All results below come from a machine-learned surrogate that estimates what the named method would give; none is a calculation or measurement. Some random noise has been added.

The ML-predicted r2SCAN number for the segregation energy per atom (most stable interface position minus a position inside the semiconductor) of substitutional Ge on the Si site at the plane of contact between Sn (white tin) and Si(001) (remark: an idealized interface) is -0.20 eV.
For an interface between LaPt2 (relaxed from COD 1523578) and Ge(111) containing interstitial W (remark: an idealized interface), the ML-predicted r2SCAN dopant segregation energy (best interface site relative to the semiconductor interior, negative if the interface is preferred) is about -2.76 eV.
The interfacial segregation energy (energy at the preferred interface site, taking the semiconductor interior as zero) that ML-predicted r2SCAN assigns to Fe at an interstitial site at the interface between HfZn2 (relaxed from COD 7221109) and Si(001) (remark: an idealized interface) is -2.2 eV.
For a single Cl interstitial sitting between the TaSn2 film and the SiGe(001) surface (remark: an idealized interface), the best-site segregation energy (interface minus semiconductor interior) expected from ML-predicted r2SCAN is -2.63 eV.
